Estimates from a network trained on simulations for real and hypothetical materials

We ran ML-r²SCAN+rVV10 on bilayer InSTe (remark: this method failed a lab check) and found that its work of separation is 0.31 J/m².

We ran ML-r²SCAN+rVV10 on bilayer NbBr2 (remark: this method failed a lab check) and found that its work of separation is 0.23 J/m².

We ran ML-r²SCAN+rVV10 on bilayer CrPS4 (remark: this method failed a lab check) and found that its work of separation is 0.25 J/m².

We ran ML-r²SCAN+rVV10 on bilayer Pt2InS3 (remark: this method failed a lab check) and found that its work of separation is 0.53 J/m².

When bilayer NbCoTe4 is calculated with ML-r²SCAN+rVV10 (remark: this method failed a lab check), the work of separation is 0.36 J/m².

When bilayer MgTl2S4 is calculated with ML-r²SCAN+rVV10 (remark: this method failed a lab check), the work of separation is 0.31 J/m².

When bilayer CoSbSe2F is calculated with ML-r²SCAN+rVV10 (remark: this method failed a lab check), the work of separation is 0.36 J/m².

We ran ML-r²SCAN+rVV10 on bilayer CrGeTe3 (remark: this method failed a lab check) and found that its work of separation is 0.29 J/m².

When bilayer GeTe is calculated with ML-r²SCAN+rVV10 (remark: this method failed a lab check), the work of separation is 0.34 J/m².

When bilayer LaGeI is calculated with ML-r²SCAN+rVV10 (remark: this method failed a lab check), the work of separation is 0.23 J/m².

We ran ML-r²SCAN+rVV10 on bilayer TaTe4I (remark: this method failed a lab check) and found that its work of separation is 0.29 J/m².

We ran ML-r²SCAN+rVV10 on bilayer HfBr2 (remark: this method failed a lab check) and found that its work of separation is 0.26 J/m².

We ran ML-r²SCAN+rVV10 on bilayer VSiTe3 (remark: this method failed a lab check) and found that its work of separation is 0.29 J/m².

When bilayer LaSe3 is calculated with ML-r²SCAN+rVV10 (remark: this method failed a lab check), the work of separation is 0.34 J/m².

When P bilayer (group 64) is calculated with ML-r²SCAN+rVV10 (remark: this method failed a lab check), the work of separation is 0.37 J/m².

We ran ML-r²SCAN+rVV10 on bilayer ScCI (remark: this method failed a lab check) and found that its work of separation is 0.27 J/m².

We ran ML-r²SCAN+rVV10 on bilayer NbTcS4 (remark: this method failed a lab check) and found that its work of separation is 0.36 J/m².

When bilayer Sb2S3 is calculated with ML-r²SCAN+rVV10 (remark: this method failed a lab check), the work of separation is 0.29 J/m².

We ran ML-r²SCAN+rVV10 on bilayer VAgP2Se6 (remark: this method failed a lab check) and found that its work of separation is 0.26 J/m².

We ran ML-r²SCAN+rVV10 on bilayer Nb3SiTe6 (remark: this method failed a lab check) and found that its work of separation is 0.36 J/m².

When bilayer SnSeO3(H2O) is calculated with ML-r²SCAN+rVV10 (remark: this method failed a lab check), the work of separation is 0.35 J/m².

We ran ML-r²SCAN+rVV10 on bilayer Mg2Ga2Te5 (remark: this method failed a lab check) and found that its work of separation is 0.24 J/m².

When bilayer Ca2CoO2I2 is calculated with ML-r²SCAN+rVV10 (remark: this method failed a lab check), the work of separation is 0.27 J/m².

We ran ML-r²SCAN+rVV10 on bilayer CuC2S2O6F6 (remark: this method failed a lab check) and found that its work of separation is 0.16 J/m².